Surrogate-model predictions

formula, space group, system, theory, remark, result
h-BN, P63/mmc, La on B's site next to Si on N's site, surrogate HSE06, shallow levels aren't counted, transition level above valence band (0/-1) 3.5 eV
hafnium oxide, "Pca21, orthorhombic", "interstitial iron (Fe_i) diffusion, polar orthorhombic, +1 charge state", ML-predicted r2SCAN, -, migration barrier 2.07 eV
alpha-quartz SiO2, P3221, Ca on Si's site next to interstitial H, ML-predicted HSE06, -, binding energy (positive if they attract) (Ca_Si(0) + H_i(+1) → Ca_Si–H_i(+1)) 2.03 eV
silicon, -, substitutional selenium impurity complexed with sodium in an interstitial position, estimated HSE06, -, binding energy (positive if they attract) (Se_Si(0) + Na_i(+1) → Se_Si–Na_i(+1)) 0.48 eV
4H-silicon carbide, -, gold-on-carbon substitution complexed with hydrogen in an interstitial position, estimated HSE06, -, binding energy (positive if they attract) (Au_C(-1) + H_i(+1) → Au_C–H_i(0)) 1.98 eV
2H-molybdenum disulfide, "P63/mmc, hexagonal", oxygen-on-sulfur substitution complexed with copper in an interstitial position, estimated HSE06, shallow levels aren't counted, transition level above valence band (0/-1) 1.38 eV
beta-Ga2O3, C2/m, N on O's site next to Si on O's site, ML-HSE06, -, binding energy (positive if they attract) (N_O(-1) + Si_O(+2) → N_O–Si_O(+1)) 2.45 eV
sapphire (alumina), -, sodium-on-aluminum substitution complexed with a titanium-on-aluminum substitution, surrogate HSE06, -, binding energy (positive if they attract) (Na_Al(+1) + Ti_Al(+1) → Na_Al–Ti_Al(+2)) 0.08 eV